Q: What does ML-DFT (r2SCAN) give for monoclinic Sc₅Ru₃ (space group C2/m, #12)?
A: The interconnect figure of merit ρλ is 26.1 ×10⁻¹⁶ Ω m².

Task: estimate the ML-DFT (r2SCAN) result for trigonal Mn₄Ge₂CN (space group P-3m1, #164).
Answer: interconnect figure of merit ρλ 19.6 ×10⁻¹⁶ Ω m²